# Neural-network predictions (not simulated directly)

Calculations on monoclinic As<sub>2</sub>MoO<sub>7</sub> (C2/c, no. 15) with ML-r2SCAN+rVV10 yield an estimated VBM–CBM gap of 2.46 eV.